Surrogate-model predictions

Calculations on Be on Sn's site next to Ga on Sn's site in rutile SnO2 [P42/mnm] with estimated HSE06 yield a pairing energy for neutral defects (positive = bound) of 1.08 eV.
With ML-HSE06, we obtain for a pair made of an interstitial iron atom and gallium-site strontium in InGaZnO4 [P2/m] (ordered alloy structure) a pairing energy for (Sr_Ga–Fe_i) (q = 0) formed from Sr_Ga (q = -1) + Fe_i (q = +1) (positive = bound) of 0.56 eV.
Calculations on a pair made of silicon-site tin and carbon-site germanium in 3C-SiC with estimated HSE06 yield a pairing energy for (Ge_C–Sn_Si) (q = +1) formed from Ge_C (q = +1) + Sn_Si (q = 0) (positive = bound) of -0.19 eV.
With ML-predicted HSE06, we obtain for a pair made of an interstitial beryllium atom and lanthanum-site carbon in hexagonal La2O3 [P-3m1] a pairing energy for (C_La–Be_i) (q = -1) formed from C_La (q = -1) + Be_i (q = 0) (positive = bound) of 2.57 eV.